# Values estimated by a neural network for real and hypothetical materials (not first-principles results)

## Ga$_8$Au$_3$Mg$_3$ (space group Immm, No. 71)
ML-DFT (r2SCAN) results
bulk modulus B: 79 GPa

## SrNb$_2$O$_6$(010) covered by BaH$_2$(100), coincidence cell 2
ML-r²SCAN+rVV10 results
remark: this method failed a lab check
interfacial work of separation: 1.22 J m-2

## InBi(001) covered by Na(110), coincidence cell 2
ML-r²SCAN+rVV10 results
remark: this method failed a lab check
interfacial work of separation: 0.81 J m-2

## monolayer BiOCl on CoSi2(111)
ML-r²SCAN+rVV10 results
unrelaxed interfacial cleavage energy: 0.26 J m-2

## Bi4Si3O12 (space group I-43d), Si on Bi's site
ML-r²SCAN with HSE06 band edges results
remark: further charges may be stable
(0/+1) donor level above the valence band: 2.94 eV

## Pd2LaCdAl2 (space group P-4m2)
ML-r²SCAN+rVV10 results
E$_f$: -0.71 eV atom⁻¹

## SnNi$_{15}$CoV$_3$Y$_2$ (space group Fm$\bar{3}$m, No. 225)
ML-DFT (r2SCAN) results
electron-phonon resistivity at 300 K: 66 μΩ·cm

## CuZn(110) bonded to LiAlO$_2$(100) (γ-LiAlO2 type)
ML-r²SCAN+rVV10 with HSE06 band edges results
barrier height Φ$_{Bn}$: 2.64 eV

## Sn(101)/monolayer BiOI
ML-r²SCAN+rVV10 results
unrelaxed interfacial cleavage energy: 0.27 J m-2

## VIr$_3$(100) contact on BaCu$_4$S$_3$(021)
ML-r²SCAN+rVV10 with HSE06 band edges results
remark: this method failed a lab check
barrier height Φ$_{Bn}$: 0.09 eV

## Ti$_3$Al(20$\bar{2}$1) contact on Ag$_2$ZnSiO$_4$(010)
ML-r²SCAN+rVV10 with HSE06 band edges results
remark: this method failed a lab check
barrier height Φ$_{Bn}$: 0.08 eV

## BaLa4Cr4TiO15 (space group C2/c)
ML-hybrid DFT (HSE06) results
optical permittivity ε$_{opt}$: 5.09